Surrogate-model predictions

- 4H-SiC (P63mc), carbon–indium defect pair (C(Si)–In(C)): surrogate HSE06 (remark: shallow levels aren't counted) transition level above valence band (0/-1) 1.9 eV